Estimated by a model fitted to DFT

[surrogate HSE06] α-Al2O3, Ca_Al-Zn_Al pair: Fermi-level-dependent binding energy at the valence band's top = 0.08 eV
[surrogate HSE06] 4H-SiC (P63mc), As at a C site paired with a Bi atom occupying a Si site: binding energy (positive if they attract) (As_C(+1) + Bi_Si(+1) → As_C–Bi_Si(+2)) = -0.71 eV
[ML-estimated HSE06] zinc-blende InP, first-neighbour pair formed by N on the P sublattice and an interstitial F atom (remark: shallow levels aren't counted): +1/-1 ionization level above the VBM = 0.46 eV
[ML-predicted HSE06] monoclinic HfO2, Y on Hf's site next to interstitial Na: binding energy of the pair in charge state -1 = 0.18 eV
[ML-predicted HSE06] β-Si3N4, nearest-neighbor pair of Sn at a Si site and an Ag_Si substitution (remark: shallow levels aren't counted): energy of the +1/0 transition above the valence band top = 0.09 eV
[ML-HSE06] monoclinic ZrO2, complex of a single W atom replacing Zr and Re substituting for Zr at nearest-neighbour separation (remark: shallow levels aren't counted): E(+4/+3) − E_VBM = 2.36 eV
[ML-HSE06] wurtzite AlN, nearest-neighbor pair of Zr at an Al site and Cd replacing an Al atom: binding energy (attraction positive) for Cd_Al(-1) + Zr_Al(0) → Cd_Al–Zr_Al(-1) = 0.2 eV
[ML-estimated r2SCAN] Sc2O3 (Ia-3), interstitial palladium diffusion, bixbyite, charge +2: rate-limiting migration barrier = 1.84 eV
[ML-estimated HSE06] In0.5Ga0.5As, with In and Ga in alternate (001) planes (the real alloy is mostly random), Ti in interstitial configuration in the 0 charge state: energy barrier for diffusion (excluding formation) = 0.84 eV
[ML-estimated HSE06] hexagonal GeO2, extra Ge atom between lattice sites and Mn on the Ge sublattice side by side: neutral-state association energy = 2.02 eV
[estimated HSE06] zinc-blende GaP, Co interstitial in the first coordination shell of the Sc_Ga substitutional defect: pair binding energy (Sc_Ga(0) + Co_i(+1) → Sc_Ga–Co_i(+1)) = 0.23 eV
[ML-estimated r2SCAN] wurtzite BeO, diffusing C interstitials, q = +4: kinetic barrier to long-range diffusion = 2.62 eV
[ML-HSE06] wurtzite GaN, S on the N site beside an I_N substitution (remark: shallow levels aren't counted): ε(+3/+1) − E_V = 2.57 eV
[ML-HSE06] TiO2 (I41/amd), Y on the Ti site paired with a Ti vacancy carrying total charge -5, anatase: energy barrier for diffusion (excluding formation) = 2.35 eV
[estimated HSE06] β-Ga2O3, H interstitial and a single Cl interstitial on neighbouring sites (remark: shallow levels aren't counted): location of ε(+1/0) above the valence band edge = 2.94 eV
[ML-estimated HSE06] diamond cubic Si, Sb replacing a Si atom next to a Li_i interstitial: binding energy (attraction positive) for Sb_Si(+1) + Li_i(+1) + 2 e⁻ → Sb_Si–Li_i(0) = -0.1 eV
[estimated HSE06] cubic BAs (F-43m), interstitial Li atom paired with Ag substituting for B at nearest-neighbour distance (remark: shallow levels aren't counted): 0/-1 ionization level above the VBM = 0.72 eV
[ML-estimated HSE06] wurtzite ZnO (P63mc), Na on Zn's site next to Re on Zn's site: reaction energy gain for Na_Zn(-1) + Re_Zn(+3) → Na_Zn–Re_Zn(+2) = 1.39 eV
[ML-predicted HSE06] crystalline InGaZnO4, with Ga and Zn ordered in rows, nearest-neighbor pair of interstitial fluorine and titanium substituting for indium (remark: shallow levels aren't counted): location of ε(+2/+1) above the valence band edge = 0.12 eV
[ML-HSE06] 2H-WS2, complex of substitutional calcium on the tungsten sublattice and silicon in place of one tungsten atom: Fermi-level-dependent binding energy at mid-gap = 0.38 eV
[ML-estimated HSE06] bixbyite In2O3, Mo at a site normally held by In immediately neighbouring the C-on-In substitution (remark: shallow levels aren't counted): transition level above valence band (+2/+1) = 2.42 eV
[estimated HSE06] germanium, complex of P substituting for Ge and a N interstitial: association energy for P_Ge(+1) + N_i(0) → P_Ge–N_i(+1) = 0.42 eV
[ML-estimated HSE06] zinc-blende GaAs, Si-on-Ga substitution directly beside one F atom in place of a host As atom: neutral-state association energy = 0.77 eV
[surrogate r2SCAN] SiO2, diffusing Br interstitials in charge state +3, α-quartz: migration barrier = 0.77 eV